Estimates from a network trained on simulations:

We ran ML-r2SCANh on Ca2NbO5H (Pnnm) and found that its high-frequency dielectric constant is 3.20. When a (211)-oriented surface of TiY3C (Pm-3m) is calculated with ML-DFT-r2SCAN, the workfunction is 2.91 eV. When C2H4AgN3S2 (P1) is calculated with ML-r2SCAN+rVV10, the modulus of rigidity is 7.6 GPa. We ran ML-DFT-PBEsol on InFrO (Cmce) and found that its resistivity ρ at 300 K is 48 μΩ·cm. When a (111)-oriented surface of Ga4Ta3Hf2La3 (Fm-3m) is calculated with ML-DFT-r2SCAN, the γ_surf is 1.32 J/m2. When Cu2ScN2 (P4/nmm) is calculated with ML-r2SCAN+rVV10, the modulus of rigidity is 70 GPa. When IrZrLiGe (F-43m) is calculated with ML-DFT-r2SCAN, the modulus of rigidity is 70 GPa. When La2Zn3Sn (Fmmm) is calculated with ML-DFT-r2SCAN, the plasma frequency is 2.41 eV.